Predictions of a model fitted to DFT for possibly hypothetical materials (not calculations).

Formula, Theory, Unrelaxed work of separation W_sep [J/m^2]
monolayer HfS₂/Co (101̄0), ML-r²SCAN+rVV10, 1.44
monolayer phosphorene/RuO₂ (110), ML-r²SCAN+rVV10, 2.14
monolayer MoS₂/TiS₂, ML-r²SCAN+rVV10, 0.28
monolayer MoSi2N4 on Cd(10-10), ML-r²SCAN+rVV10, 0.32
monolayer WSSe (S side down)/Cu (100), ML-r²SCAN+rVV10, 0.96
monolayer Sb₂Te₃/ZrSiSe, ML-r²SCAN+rVV10, 0.31
monolayer WSSe (Se side down)/CoSi₂ (110), ML-r²SCAN+rVV10, 0.45
monolayer ZrSe₂/Nb₂CS₂, ML-r²SCAN+rVV10, 0.27
monolayer α-In₂Se₃ (octahedral In down)/NbN (100), ML-r²SCAN+rVV10, 1.88
monolayer MoSSe (S side down)/Pb (100), ML-r²SCAN+rVV10, 0.42
monolayer PbI2 on ZrSiS, ML-r²SCAN+rVV10, 0.23
monolayer ZrS₃/Ti₃C₂Cl₂, ML-r²SCAN+rVV10, 0.27
monolayer GeS/Ni (100), ML-r²SCAN+rVV10, 3.51
monolayer arsenene on Ir(110), ML-r²SCAN+rVV10, 3.41
monolayer ZrNCl/Ir (110), ML-r²SCAN+rVV10, 0.64
monolayer PdS2 on TiS2, ML-r²SCAN+rVV10, 0.27
monolayer HfSe₂/1T-TaS₂, ML-r²SCAN+rVV10, 0.27
monolayer GaTe/CoSi₂ (111), ML-r²SCAN+rVV10, 0.33
monolayer SnSe₂/Ga (010), ML-r²SCAN+rVV10, 4.60
monolayer SnS₂/RuAl (110), ML-r²SCAN+rVV10, 5.86
monolayer α-In₂Se₃ (octahedral In down)/Ag (110), ML-r²SCAN+rVV10, 0.91
monolayer SnS₂/Al (111), ML-r²SCAN+rVV10, 6.66
monolayer ZrS₂/VN (100), ML-r²SCAN+rVV10, 0.86
monolayer PtTe₂/HfN (100), ML-r²SCAN+rVV10, 1.59
monolayer SnS/Hf (0001), ML-r²SCAN+rVV10, 4.50
monolayer GeS/Ir (111), ML-r²SCAN+rVV10, 2.16
monolayer WSe₂/NiSi₂ (111), ML-r²SCAN+rVV10, 0.36
monolayer MoSSe (S side down) on TaC(100), ML-r²SCAN+rVV10, 0.82
monolayer BiOBr on NbN(100), ML-r²SCAN+rVV10, 0.69
monolayer WSe₂/VSe₂, ML-r²SCAN+rVV10, 0.31
monolayer arsenene/TiC (100), ML-r²SCAN+rVV10, 0.63
monolayer PbI2 on Ga(010), ML-r²SCAN+rVV10, 0.22